Estimates for ideal, clean interfaces

Crystal, Functional, Remark, Work of separation [J/m²]
Pt(110) (Fm-3m) on a Sr3SiO(010) (Pnma) substrate, surrogate r²SCAN+rVV10, this method failed a lab check: work of separation, 2.57
BN(110) (F-43m) on an IrAs3(110) (Im-3) substrate, surrogate r²SCAN+rVV10, -, 0.85
YPd3(110) (Pm-3m) on a SiO2(001) (I-42d) substrate, surrogate r²SCAN+rVV10, this method failed a lab check: work of separation, 2.22
Ti(10-10) (P6_3/mmc) on a Mo2C(010) (Pbcn) substrate, surrogate r²SCAN+rVV10, -, 5.39
NbP(001) (I4_1md) on an AgInSe2(110) (I-42d) substrate, surrogate r²SCAN+rVV10, this method failed a lab check: work of separation, 2.42
Tl2PtCl6(111) (Fm-3m) on a Mg3Sb2(0001) (P-3m1) substrate, surrogate r²SCAN+rVV10, -, 0.81
NbAu2(10-10) (P6/mmm) on a NbSe3(001) (P2_1/m) substrate, surrogate r²SCAN+rVV10, -, 2.58
I4/mmm TiGa3(112) on Im-3m Mo(110), surrogate r²SCAN+rVV10, -, 4.4
YMg(110) (Pm-3m) on a NaYS2(10-14) (R-3m) substrate, surrogate r²SCAN+rVV10, this method failed a lab check: work of separation, 0.94
GaAs(100) (F-43m) on a PrN(100) (Fm-3m) substrate, surrogate r²SCAN+rVV10, -, 1.1
Co(0001)–CrB-structured NbB(111) interface, surrogate r²SCAN+rVV10, "this method has passed no lab check, and failed one on pairs that react", 4.48
Pm-3m YB6(110) on Pnma CoB(210), surrogate r²SCAN+rVV10, -, 3.19
ScAl3(111) (Pm-3m) on a MgI2(0001) (P-3m1) substrate, surrogate r²SCAN+rVV10, this method failed a lab check: work of separation, 0.27
Al(111)–La-terminated X1 oxyorthosilicate-structured La2SiO5(010) interface, surrogate r²SCAN+rVV10, this method failed a lab check: a work of adhesion's change between two substrates, 1.32
CaPtF6(01-12) (R-3) on a B6P(0001) (R-3m) substrate, surrogate r²SCAN+rVV10, -, 1.55
TiAl3(112) (I4/mmm) on a ZrS3(001) (P2_1/m) substrate, surrogate r²SCAN+rVV10, this method failed a lab check: work of separation, 1.16
Pm-3m Ni3Ge(111) on Fd-3m LuRh2(111), surrogate r²SCAN+rVV10, -, 4.12
Mg(0001)–TiO2(100) (rutile type) interface, surrogate r²SCAN+rVV10, this method failed a lab check: a work of adhesion's change between two substrates, 1.27
Re(0001) (P6_3/mmc) on a RbTbSe2(10-14) (R-3m) substrate, surrogate r²SCAN+rVV10, this method failed a lab check: work of separation, 1.25
P-62m TaN(11-20) on P4/mmm NbRu(101), surrogate r²SCAN+rVV10, -, 4.01
Nb3Pt(111) (Pm-3n) on a Ti(0001) (P6_3/mmc) substrate, surrogate r²SCAN+rVV10, -, 4.52
P4/nmm TaMoN(001) on Im-3m Nb(110), surrogate r²SCAN+rVV10, -, 2.73
LiZn(100) (Fd-3m) on a Mo3Ge(100) (Pm-3n) substrate, surrogate r²SCAN+rVV10, -, 2.82
P63/mmc Zr2InN(0001) on Cmcm YGe(111), surrogate r²SCAN+rVV10, -, 2.93